Calculated results with some random noise added

Calculations on Au atom at an interstitial site in charge state -1 in BeO [P63mc] (wurtzite) with approximate r2SCAN (remark: In r2SCAN a form with the displaced host atom further from the guest, or the host further rearranged, lies up to 0.3 eV below the lowest compact form) yield a migration enthalpy (within the (0 0 1) plane) of 1.18 eV. Calculations on a complex of O in place of one P atom and Se in place of one P atom in zinc-blende InP with approximate HSE06 yield a pair binding energy (O_P(+1) + Se_P(+1) → O_P–Se_P(+2)) of -0.38 eV.